Surrogate-model predictions

Q: What does ML-r²SCAN+rVV10 give for P-62m TaN(10-10) on P-3m1 Ba5Ta4O15(0001) (remark: this method failed a lab check: work of separation)?
A: The interfacial work of separation is 2.5 J/m2.

Task: estimate the ML-r²SCAN+rVV10 result for tetragonal V₃B₂(100) on a B2 PrMg(100) substrate.
Answer: interfacial work of separation 3.3 J/m2

Task: estimate the ML-r²SCAN+rVV10 result for Pm-3m NdCd(111) on P4/mmm MnPt(110).
Answer: interfacial work of separation 2.9 J/m2

Task: estimate the ML-r²SCAN+rVV10 result for P-6m2 LiPd(0001) on Fm-3m Ir(111).
Answer: interfacial work of separation 4.2 J/m2

Task: estimate the ML-r²SCAN+rVV10 result for a film of Sn(100) on B-ended MgB₂(0001) (remark: this method has passed no lab check, and failed one on pairs that react).
Answer: interfacial work of separation 2.3 J/m2

Task: estimate the ML-r²SCAN+rVV10 result for fcc Cu(110) on a tetragonal NiSi₃P₄(102) substrate (remark: this method failed a lab check: work of separation).
Answer: interfacial work of separation 2.2 J/m2

Task: estimate the ML-r²SCAN+rVV10 result for rhombohedral Ni₃C(011̄2) on an orthorhombic Nb₂C(100) substrate.
Answer: interfacial work of separation 4.7 J/m2

Q: What does ML-r²SCAN+rVV10 give for Pm-3m LaSn3(100) on P63/mmc Ru(0001)?
A: The interfacial work of separation is 3.1 J/m2.

Q: What does ML-r²SCAN+rVV10 give for cubic TiN(100) on an orthorhombic GeS(001) substrate (remark: this method failed a lab check: work of separation)?
A: The interfacial work of separation is 0.6 J/m2.

Task: estimate the ML-r²SCAN+rVV10 result for a film of Ir(111) on ZrO2-ended BaZrO₃(001) (remark: this method failed a lab check: a work of adhesion's change between two substrates).
Answer: interfacial work of separation 1.3 J/m2

Q: What does ML-r²SCAN+rVV10 give for hexagonal WC(101̄0) on a hexagonal Ru(101̄1) substrate?
A: The interfacial work of separation is 5.4 J/m2.

Q: What does ML-r²SCAN+rVV10 give for a film of Pt₃Sn(111) on corundum-structured Al₂O₃(112̄0) (remark: this method failed a lab check: a work of adhesion's change between two substrates)?
A: The interfacial work of separation is 0.9 J/m2.

Task: estimate the ML-r²SCAN+rVV10 result for Cmcm YGe(111) on I4/mmm Gd2BiO2(001).
Answer: interfacial work of separation 2 J/m2

Task: estimate the ML-r²SCAN+rVV10 result for a film of Cr(110) on Nb₂C(011̄1) (remark: this method has passed no lab check, and failed one on pairs that react).
Answer: interfacial work of separation 4.1 J/m2

Q: What does ML-r²SCAN+rVV10 give for a film of NiAl(110) on ZrSi₂(001) (remark: this method has passed no lab check, and failed one on pairs that react)?
A: The interfacial work of separation is 2.7 J/m2.

Q: What does ML-r²SCAN+rVV10 give for P63/mmc Ti2GaC(0001) on P63/mcm Ta5N6(0001)?
A: The interfacial work of separation is 2.7 J/m2.

Task: estimate the ML-r²SCAN+rVV10 result for Pm-3m Ni3Si(100) on Pnma Sr3SiO(010) (remark: this method failed a lab check: work of separation).
Answer: interfacial work of separation 1.6 J/m2

Q: What does ML-r²SCAN+rVV10 give for antiperovskite Ti₃InN(110) on a cubic LuPd(100) substrate?
A: The interfacial work of separation is 3.5 J/m2.

Task: estimate the ML-r²SCAN+rVV10 result for antifluorite Na₂Te(110) on a cubic Y₂Ti₂O₇(110) substrate.
Answer: interfacial work of separation 0.7 J/m2

Task: estimate the ML-r²SCAN+rVV10 result for a film of Al₃Sc(111) on B-ended AlB₂(0001) (remark: this method has passed no lab check, and failed one on pairs that react).
Answer: interfacial work of separation 3 J/m2

Q: What does ML-r²SCAN+rVV10 give for cubic YPt₃(111) on an orthorhombic Li₂PdO₂(011) substrate (remark: this method failed a lab check: work of separation)?
A: The interfacial work of separation is 1.5 J/m2.

Q: What does ML-r²SCAN+rVV10 give for fcc Pd(100) on a pyrite-type RuTe₂(100) substrate (remark: this method failed a lab check: work of separation)?
A: The interfacial work of separation is 2.4 J/m2.

Task: estimate the ML-r²SCAN+rVV10 result for rhombohedral MoB₂(101̄4) on a hexagonal Zr(101̄1) substrate.
Answer: interfacial work of separation 4.4 J/m2

Q: What does ML-r²SCAN+rVV10 give for CsCl-type YbIn(110) on a cubic VH₂(110) substrate?
A: The interfacial work of separation is 2.1 J/m2.

Q: What does ML-r²SCAN+rVV10 give for cubic AlP(111)A on a rhombohedral TlErS₂(0001) substrate?
A: The interfacial work of separation is 0.5 J/m2.

Task: estimate the ML-r²SCAN+rVV10 result for P-3m1 Ta2C(0001) on F-43m CdTe(110) (remark: this method failed a lab check: work of separation).
Answer: interfacial work of separation 2 J/m2

Task: estimate the ML-r²SCAN+rVV10 result for Pnma CoB(210) on P-62m CaP(10-10) (remark: this method failed a lab check: work of separation).
Answer: interfacial work of separation 2.1 J/m2

Task: estimate the ML-r²SCAN+rVV10 result for Pnma ZrPtGe(001) on P4/nmm LaOBr(001) (remark: this method failed a lab check: work of separation).
Answer: interfacial work of separation 0.5 J/m2

Task: estimate the ML-r²SCAN+rVV10 result for orthorhombic Cu₃Sn(021) on a tetragonal Sn(110) substrate.
Answer: interfacial work of separation 1.5 J/m2

Task: estimate the ML-r²SCAN+rVV10 result for L10 MnPt(101) on a trigonal CaMg₂N₂(0001) substrate (remark: this method failed a lab check: work of separation).
Answer: interfacial work of separation 1.6 J/m2

Task: estimate the ML-r²SCAN+rVV10 result for hexagonal NbB₂(101̄1) on an antifluorite Mg₂Si(111) substrate (remark: this method failed a lab check: work of separation).
Answer: interfacial work of separation 1.3 J/m2

Q: What does ML-r²SCAN+rVV10 give for orthorhombic Ti₉Se₂(010) on an orthorhombic Ag₂SiO₃(010) substrate (remark: this method failed a lab check: work of separation)?
A: The interfacial work of separation is 2.9 J/m2.